Estimates from a network trained on simulations for real and hypothetical materials (not first-principles results):

Q: What does ML-r2SCAN meta-GGA give for the (11-23) surface plane of Ti2Hf (R-3m)?
A: The adsorption energy of CO by r2SCAN is -3.9 eV.

Q: What does an ML model of the study of adsorption in HSE06+D4 (starting from r2SCAN's structures) give for the (201) surface of Sc2HfAg (P4/mmm)?
A: The adsorption energy of OH by HSE06+D4 is -2.7 eV.

Task: estimate the ML model of the study of adsorption in HSE06 (starting from r2SCAN's structures) result for the (110) surface plane of BeNiY2Si2 (Pmm2).
Answer: adsorption energy of H by HSE06 -1.1 eV

Q: What does an ML model of the study of adsorption in HSE06+D4 (starting from r2SCAN's structures) give for the (118) surface plane of BiHg2Ca (I4/mmm)?
A: The adsorption energy of H by HSE06+D4 is 0.2 eV.

Q: What does ML-RPBE give for the (0001) surface plane of Al4B2MoOsRh (P-3m1)?
A: The adsorption energy of OH by RPBE is -1.1 eV.

Q: What does ML-RPBE give for the (010) surface plane of ZrGe (Cmcm)?
A: The adsorption energy of CO by RPBE is -1.0 eV.

Q: What does ML-RPBE give for the (001) surface of Ir2CuZn (C2/m)?
A: The adsorption energy of H by RPBE is -0.3 eV.

Q: What does ML-RPBE give for the (131) surface plane of BiAg8 (Cmcm)?
A: The adsorption energy of H by RPBE is 0.3 eV.

Q: What does ML-RPBE give for the (001) surface plane of ZrZnN (P4/nmm)?
A: The adsorption energy of N by RPBE is 0.3 eV.

Q: What does ML-r2SCAN meta-GGA give for the (201) surface plane of Ru2Bi4Cr9Ti3 (Cmmm)?
A: The adsorption energy of H by r2SCAN is -0.8 eV.

Q: What does an ML model of the study of adsorption in HSE06+D4 (starting from r2SCAN's structures) give for the (111) surface plane of Pt3V2Hf2 (Pnma)?
A: The adsorption energy of H by HSE06+D4 is -1.1 eV.

Q: What does ML-r2SCAN meta-GGA give for the (113) surface of SrIrIn4 (Cmcm)?
A: The adsorption energy of S by r2SCAN is -1.8 eV.

Task: estimate the ML-r2SCAN meta-GGA result for the (10-11) surface plane of Mg2Y3 (R-3).
Answer: adsorption energy of O by r2SCAN -3.8 eV

Q: What does ML-r2SCAN meta-GGA give for the (001) surface plane of AuPd3Ge2Sb2 (Cm)?
A: The adsorption energy of CO by r2SCAN is -0.5 eV.

Q: What does an ML model of the study of adsorption in HSE06+D4 (starting from r2SCAN's structures) give for the (001) surface plane of BiCoCu (P4/nmm)?
A: The adsorption energy of CO by HSE06+D4 is -0.3 eV.

Q: What does ML-RPBE give for the (10-2) surface plane of Rh2SiTe (P21)?
A: The adsorption energy of H by RPBE is -0.1 eV.

Q: What does ML-RPBE give for the (001) surface plane of MgPd5Se2 (I4/mmm)?
A: The adsorption energy of OH by RPBE is 1.7 eV.

Q: What does ML-RPBE give for the (001) surface plane of Pd4SiSb (Pnma)?
A: The adsorption energy of N by RPBE is 1.4 eV.

Q: What does ML-RPBE give for the (31-1) surface plane of Mo2Ce2C3 (C2/m)?
A: The adsorption energy of N by RPBE is -1.4 eV.

Q: What does an ML model of the study of adsorption in HSE06 (starting from r2SCAN's structures) give for the (310) surface plane of SnNd2O5 (Cmc21)?
A: The adsorption energy of H by HSE06 is -0.4 eV.

Q: What does ML-r2SCAN meta-GGA give for the (201) surface plane of Ga2Y3 (P4/mbm)?
A: The adsorption energy of H by r2SCAN is -1.2 eV.

Q: What does ML-RPBE give for the (10-14) surface of ScNbC2 (R-3m)?
A: The adsorption energy of O by RPBE is -0.3 eV.

Task: estimate the ML-BEEF-vdW, on RPBE's structures result for the (310) surface plane of SnRu4Ta2Si (I41/amd).
Answer: adsorption energy of H by BEEF-vdW -0.6 eV

Q: What does ML-RPBE give for the (001) surface plane of Fe3SiGe (Pnma)?
A: The adsorption energy of C by RPBE is 2.3 eV.